Learned estimates of DFT results for possibly hypothetical materials (not simulated directly):

Ba2TeCl2 (space group No. 139), Te-on-Cl antisite defect (Te_Cl); ML-DD-RSH-CAM (remark: further charges may be stable); (+/0) thermodynamic transition level below the conduction band edge: 2.7 eV
ZrNb14W (space group No. 65); ML-r²SCAN; hyperbolic spectral bandwidth Δ(ħω): 0.00 eV
Ba3Cr15Te4S24 (space group P-3m1); ML-r2SCAN+rVV10; imaginary part of the interband dielectric function at 2 eV: 4.9
W3Mo3B4 (space group Amm2); ML-r²SCAN; Debye temp.: 575 K
tetragonal PbTiO3(100)/orthorhombic Zn2SnO4(100) [spinel (110)] stack, lattice match 2; ML-r2SCAN+rVV10 with HSE06 band edges; CBO (PbTiO3 − Zn2SnO4): 0.7 eV
MnIn3AsTe4 (space group No. 1); ML-r2SCAN+rVV10 and r2SCAN; binding energy of the hole polaron: 11 meV
PbAmNpO6 (space group No. 163); ML-r2SCAN+U shifted to the HSE06 gap; optical anisotropy Δn in the long-wavelength limit: 0.12
NiMnN3 (space group No. 63); ML-r²SCAN; cohesive energy of the solid: 4.4 eV atom⁻¹
Ti8Sn3 (space group No. 12); ML-r²SCAN; visible transmittance T_vis at a film thickness of 10 nm: 23 %
LiNO3 (space group R-3c); ML-r²SCAN; phonon cutoff frequency: 1520 1/cm
CsY3ScAg3S8 (space group No. 2); ML-r²SCAN; valence band DOS mass: 1.1 m₀
In0.75Al0.25As0.3125P0.125Sb0.5625/CdTe, pseudomorphic on Hg0.25Cd0.75Te(001); ML-HSE06 with spin–orbit coupling; predicted bandgap of CdTe: 1.2 eV
CaOsO3 (space group Pm-3m), neutral O vacancy; ML-PBEsol; change in total supercell magnetisation on introducing a vacancy: 0.02 Bohr magnetons
KNaMg8Sb6 (space group P212121); ML-r2SCAN+rVV10; Debye temp.: 251 K
Ba3AcN3 (space group No. 176); ML-r²SCAN; E: 42 GPa
La6Mg3Cu2Ge5C3 (space group P4/nmm); ML-r²SCAN; density ρ: 5.9 g/cc